Properties predicted by machine learning for real and hypothetical materials (not calculations)

crystal & method & remark & work of separation [J/m²] \\
\hline
silver copper sulfide (110) [Cmcm]/zinc selenide (110) [F-43m] junction & ML-r²SCAN+rVV10 & this method failed a lab check & 0.55 \\